ML-r²SCAN predicts that N₆NbSi₂Ta [Pmm2, No. 25] has an average electron effective mass of 0.7 m_e.

ML-PBEsol gives the (102) surface of AsBa₃Pd [P2₁/c, No. 14] a specific surface energy of 0.4 J/m².

ML-HSE06, on the structure from r2SCAN+rVV10 predicts that GaS₃Sr₂ [C2/m, No. 12] has a HSE06 electronic dielectric constant of 4.7.

ML-r2SCAN with HSE06 band edges gives a missing magnesium atom (VMg) in HgMgS₂ [Pna2₁, No. 33] (at the chemical potential limit most favorable to the defect) (remark: further charges may be stable) a midgap formation energy of 1.8 eV.